Ba4Sr2Ca21 (space group P422) by ML-r²SCAN → ħω_p 1.80 eV
CdGa4S7 (space group C2), Ga and S on each other's sites, charge: 0 by ML-r²SCAN → formation energy of a close antisite pair 4.84 eV
β-Ga2O3(100)–Pd3Sn interface by ML-r²SCAN with HSE06 band edges (remark: this method failed a lab check) → n-SBH 0.60 eV
Hg2SiS4 (space group I-42m), (001) surface plane by ML-r²SCAN → ionisation energy 6.16 eV